crystal	theory	electron barrier [eV]
Os(0001) on AlF3(01−12) (rhombohedral trifluoride structure)	ML-r²SCAN+rVV10 with HSE06 band edges	2.4